Machine-learning estimates, not calculations

{"formula": "P-3m1 Ag2F(10-10) on Pbam PbZrO3(001)", "xc": "ML-r²SCAN+rVV10", "remark": "this method failed a lab check: work of separation", "W_sep [J m⁻²]": 1.4}
{"formula": "P63/mmc PtSn(10-10) covered by P6/mmm YGa2(10-11)", "xc": "ML-r²SCAN+rVV10", "W_sep [J m⁻²]": 1.9}